Estimated by a model fitted to DFT

## InGaSb2(100) [P-4m2] [zincblende (110)] deposited on Zn2SnO4(100) [Imma] [spinel (110)]
surrogate r2SCAN+rVV10 results
work of separation: 1.24 J/m²

## BaMg2Bi2(0001) [P-3m1] deposited on Si2N2O(100) [Cmc2_1]
surrogate r2SCAN+rVV10 results
work of separation: 1.77 J/m²